Learned estimates of DFT results (not first-principles results)

ML-r2SCAN+rVV10 predicts that a single iron impurity atom in Mg (#166) has a heat of solution from its element of 1.09 eV.